# ML estimates for known or invented materials

ML-r2SCAN meta-GGA predicts that Ba2CaSeO6 in Fm-3m has a highest polar longitudinal frequency of 696 cm-1. ML-r²SCAN and HSE06 gives CuBa<sub>2</sub>SO<sub>6</sub> in P-1 a highest polar longitudinal frequency of 1057 cm-1. ML-r²SCAN+rVV10 and r²SCAN gives TlSe in C2/m a highest polar longitudinal frequency of 184 cm-1. ML-r2SCAN meta-GGA predicts that TaNbGaBPd2O12 in P-1 has a highest polar longitudinal frequency of 1023 cm-1. ML-r²SCAN and r²SCAN+rVV10 gives Ba<sub>2</sub>NaAg<sub>2</sub>Ge<sub>2</sub>AuSe<sub>8</sub> in P-1 a highest polar longitudinal frequency of 307 cm-1. ML-r²SCAN+U and HSE06 gives WGaSr<sub>2</sub>O<sub>6</sub> in Pca2<sub>1</sub> a highest polar longitudinal frequency of 817 cm-1. ML-r²SCAN and r²SCAN+rVV10 gives Nd<sub>3</sub>CuGeSe<sub>7</sub> in P2<sub>1</sub> a highest polar longitudinal frequency of 306 cm-1. ML-r²SCAN+rVV10 and r²SCAN predicts that MgCsCl<sub>3</sub> in P6<sub>3</sub>/mmc has a highest polar longitudinal frequency of 366 cm-1.